Estimates, from a fitted model

For each compound: ML-estimated band gap [electronvolts]; ML-estimated hardness [gigapascals]
Li0.96K0.04Br is 7.3 0.246
AlCd2CuTe4 is 1.7 1.56
Ga6InS10 is 3.1 4.04
K3B6Cl0.2Br0.8O10 is 6.6 4.36
GaCeS3 is 2.0 3.41
LaBSe3 is 2.1 2.53
Ga3Cs3Ge7S20 is 3.2 2.96
FZrO is 1.1 9.5